Surrogate-model predictions

compound; space group; system; theory; binding energy (positive if they attract) (F_As(+2) + Se_As(+1) → F_As–Se_As(+3)) [eV]
zinc-blende GaAs; F-43m; nearest-neighbor pair of Se on the As site and a F atom occupying an As site; ML-predicted HSE06; -0.37